Estimates for ideal, clean interfaces

estimated r2SCAN+rVV10 run on P4/mmm FeNi(001)/P63/mmc PdTe(10-11) stack finished: ideal work of separation = 2.46 J/m²
estimated r2SCAN+rVV10 run on Pca21 HfO2(100)/I41/a CaZnF4(001) stack finished: ideal work of separation = 2.28 J/m²
estimated r2SCAN+rVV10 run on P-3m1 SiTe2(01-11)/P4/mbm YB4(100) stack finished: ideal work of separation = 1.75 J/m²
estimated r2SCAN+rVV10 run on Pnma NiSi(111)/Cmcm NiB(010) stack finished: ideal work of separation = 3.31 J/m²
estimated r2SCAN+rVV10 run on Pnma PtSi(100) on P21/c Co2Al9(011) finished: ideal work of separation = 3.4 J/m²
estimated r2SCAN+rVV10 run on Pm-3n Nb3Sn(100)/Fm-3m NdSe(100) stack finished: ideal work of separation = 1.82 J/m²
estimated r2SCAN+rVV10 run on P-3m1 Ag2F(10-10)/Fm-3m Ag(100) stack finished: ideal work of separation = 1.76 J/m²
estimated r2SCAN+rVV10 run on Pm-3m Ti3AlC(100) on R-3m RbYS2(0001) (remark: this method failed a lab check: work of separation) finished: ideal work of separation = 0.26 J/m²
estimated r2SCAN+rVV10 run on Fm-3m Pb(100)/P42/mnm MoO2(001) stack finished: ideal work of separation = 1.11 J/m²
estimated r2SCAN+rVV10 run on I4/mcm CuAl2(110) on F-43m InP(111)B (remark: this method failed a lab check: work of separation) finished: ideal work of separation = 1.6 J/m²
estimated r2SCAN+rVV10 run on Pm-3n Mo3Ga(110)/Pm-3m Sr3SnO(110) stack finished: ideal work of separation = 2.09 J/m²
estimated r2SCAN+rVV10 run on Fm-3m Pd(100) on Ima2 Sr2In2O5(100) (remark: this method failed a lab check: work of separation) finished: ideal work of separation = 1.82 J/m²
estimated r2SCAN+rVV10 run on Pm-3m Sc3InN(110) on P42/nmc HfO2(100) (remark: this method failed a lab check: work of separation) finished: ideal work of separation = 2.14 J/m²
estimated r2SCAN+rVV10 run on Pm-3n V3Si(100)/Fm-3m Pd(111) stack finished: ideal work of separation = 4.87 J/m²
estimated r2SCAN+rVV10 run on Fd-3m Co3O4(100)/P21/c Ca3WO6(001) stack finished: ideal work of separation = 2.83 J/m²
estimated r2SCAN+rVV10 run on P-6m2 TaN(10-11)/P-3m1 Ta2C(01-11) stack finished: ideal work of separation = 3.96 J/m²
estimated r2SCAN+rVV10 run on Im-3m Nb(110)/P63/mmc Dy(10-11) stack finished: ideal work of separation = 2.96 J/m²
estimated r2SCAN+rVV10 run on P21/m Ta2Se3(10-1)/P4/mmm TlAlF4(001) stack (remark: this method failed a lab check: work of separation) finished: ideal work of separation = 0.21 J/m²
estimated r2SCAN+rVV10 run on Sc(0001) on PdCoO2(01−12) (delafossite structure) (remark: this method has passed no lab check, and failed one on pairs that react) finished: ideal work of separation = 4.17 J/m²
estimated r2SCAN+rVV10 run on Fm-3m HgPo(100)/P63/mmc Ti2AlC(0001) stack finished: ideal work of separation = 3.41 J/m²
estimated r2SCAN+rVV10 run on F-43m BP(100)/Pnma PbCl2(100) stack finished: ideal work of separation = 1.02 J/m²
estimated r2SCAN+rVV10 run on Fd-3m PrPt2(110)/R-3c LaAlO3(01-12) stack (remark: this method failed a lab check: work of separation) finished: ideal work of separation = 2.11 J/m²
estimated r2SCAN+rVV10 run on Fm-3m PtSn2(111)/P4/mmm CuAu(110) stack finished: ideal work of separation = 1.83 J/m²
estimated r2SCAN+rVV10 run on Fm-3m Ag(100)/Im-3 CoSb3(110) stack (remark: this method failed a lab check: work of separation) finished: ideal work of separation = 1.58 J/m²
estimated r2SCAN+rVV10 run on Fd-3m ZnGa2O4(111)/Cm InGa3N4(010) [wurtzite (11-20)] stack finished: ideal work of separation = 2.12 J/m²
estimated r2SCAN+rVV10 run on Fm-3m Ir(110)/I4/mcm Cr5B3(101) stack finished: ideal work of separation = 5.81 J/m²
estimated r2SCAN+rVV10 run on Fm-3m ThN(100)/Fm-3m BaF2(110) stack (remark: this method failed a lab check: work of separation) finished: ideal work of separation = 0.72 J/m²
estimated r2SCAN+rVV10 run on I-42d AgInSe2(110) on Pnnm OsSb2(010) finished: ideal work of separation = 1.05 J/m²
estimated r2SCAN+rVV10 run on Pmc21 ScAlN2(010) [wurtzite (10-10)]/I41/a HfGeO4(001) stack finished: ideal work of separation = 1.79 J/m²
estimated r2SCAN+rVV10 run on Pm-3m NdCd(100)/Fd-3m Ge(100) stack (remark: this method failed a lab check: work of separation) finished: ideal work of separation = 3.24 J/m²
estimated r2SCAN+rVV10 run on P-3m1 Ta2C(0001)/Fm-3m Al(110) stack finished: ideal work of separation = 3.86 J/m²
estimated r2SCAN+rVV10 run on Pm-3m HfRu(110)/R-3m RbTmS2(10-14) stack (remark: this method failed a lab check: work of separation) finished: ideal work of separation = 1.55 J/m²